# Approximate values from a learned model (not calculations)

- Ta3Al2C(100)/InGaAs2(001) [zincblende (100)]: ML-r²SCAN+rVV10 (remark: this method failed a lab check) work of separation 2.58 J/m²
- rhombohedral ScGeO2 [R-3m], (02-21)-oriented surface: ML-r²SCAN+rVV10 work function 4.00 eV
- triclinic In4Sn3O12 [P-1], substitutional Ir on the Sn site: an ML model of the study of a defect (r²SCAN, against HSE06's band edges) (remark: further charges may be stable) defect's formation energy in mid-gap, under the growth that favours it 0.05 eV
- triclinic Ag8Al6RhZrF32 [P-1]: ML-DFT (r2SCAN) shear modulus 20.8 GPa
- Al3Sc(111)–Ca-terminated CaSnO3(010) interface: ML-r²SCAN+rVV10 (remark: this method failed a lab check) work of separation 1.14 J/m²
- fcc platinum, ruthenium dissolved at low concentration: ML-DFT (r2SCAN) heat of solution from its element -0.08 eV
- RhAs on AlGaN2(000-1): ML-DFT (r2SCAN) interface energy 1.95 J/m²
- triclinic Zr3Nb10Ru9N16 [P-1]: ML-DFT (r2SCAN) formation energy -0.99 eV per atom
- tetragonal YIr2Ge2 [I4/mmm], (103)-oriented surface: ML-DFT (PBEsol) work function 4.46 eV
- a-Nb0.63Ta0.16Te0.11Zn0.1O2.29: ML-r²SCAN+rVV10 (remark: a learned potential made the glass) density 5.05 g/cm³
- ZnS [F-43m], neutral Zn vacancy, Zn-rich: ML-r²SCAN+rVV10 formation energy 4.71 eV
- a-SiO2–Ta3Ba interface: ML-DFT (r2SCAN) (remark: a learned potential made the glass) unrelaxed work of separation 2.14 J/m²
- K2GeO2S [P-3m1]: ML-r²SCAN+rVV10 predicted band gap 3.21 eV
- a-Te0.9Al0.1O1.95: ML-r²SCAN with HSE06's shift (remark: a learned potential made the glass; this method failed a lab check) predicted Tauc gap 3.61 eV
- monolayer HfS2 on Ni(111): ML-r²SCAN+rVV10 unrelaxed work of separation 1.34 J/m²
- interface of LaGa0.75Sc0.25O3 with LaScO3 grown on SrTiO3(001): an ML model of a dielectric-dependent hybrid + spin-orbit coupling (remark: this method failed a lab check) hole barrier from the first layer into the second -0.13 eV